{"compound": "scandium monogermanide (001) deposited on beryllium sulfide (110)", "method": "ML-r2SCAN+rVV10 with HSE06 band edges", "remark": "this method failed a lab check", "hole barrier height [eV]": 2.84}
{"compound": "Ni2ScB2C", "space_group": "I4/mmm", "method": "ML-DFT (r2SCAN)", "ε′(633 nm)": 1.9}
{"compound": "PtAl6C4", "space_group": "Cmcm", "method": "ML-DFT (r2SCAN)", "predicted band gap including spin-orbit coupling [eV]": 0.00}
{"compound": "Y6PuO12", "space_group": "R-3", "method": "ML-DFT (r2SCAN)", "maximum local spin magnetic moment μ_spin within a sphere [μ_B]": 2.01}